Estimated by a model fitted to DFT

Within ML-predicted r2SCAN+rVV10, hafnium carbide (100) with a tungsten ditelluride (001) overlayer is found to have a work of separation of 0.6 J/m^2.
Within ML-predicted r2SCAN+rVV10, dicobalt boride (110) with an indium (101) overlayer is found to have a work of separation of 3.1 J/m^2.
Within ML-predicted r2SCAN+rVV10, copper (111) on a beryllium oxide (112̄0) substrate (remark: this method failed a lab check: a work of adhesion's change between two substrates) is found to have a work of separation of 0.7 J/m^2.
copper cadmium tin sulfide (001) with a diplatinum silicide (100) overlayer was studied in ML-predicted r2SCAN+rVV10 (remark: this method failed a lab check: work of separation), where its work of separation equals 0.9 J/m^2.
Within ML-predicted r2SCAN+rVV10, tantalum carbide (100) with a TiW (100) [bcc (100)] overlayer is found to have a work of separation of 5.1 J/m^2.
Hf₅Al₃N (101̄0) with a Co₂FeAl (110) overlayer was studied in ML-predicted r2SCAN+rVV10, where its work of separation equals 4 J/m^2.
Fm-3m LaMg3(111) on Fm-3m PtIn2(111) was studied in ML-predicted r2SCAN+rVV10, where its work of separation equals 2 J/m^2.
Within ML-predicted r2SCAN+rVV10, osmium (0001) on a lanthanum indate (100) substrate (remark: this method failed a lab check: a work of adhesion's change between two substrates) is found to have a work of separation of 2 J/m^2.